Surrogate-model predictions

{"formula": "o-hafnium oxide", "sg": "Pca2_1", "case": "Li–Ta complex (Li_i–Ta_Hf)", "xc": "ML-HSE06", "binding energy (positive if they attract) (Ta_Hf(-1) + Li_i(+1) → Ta_Hf–Li_i(0)) [eV]": 0.55}
{"formula": "monoclinic zirconia", "sg": "P2_1/c", "case": "As–Al complex (As_O–Al_Zr)", "xc": "ML-predicted HSE06", "binding energy (positive if they attract) (Al_Zr(-1) + As_O(-1) → Al_Zr–As_O(-2)) [eV]": 0.68}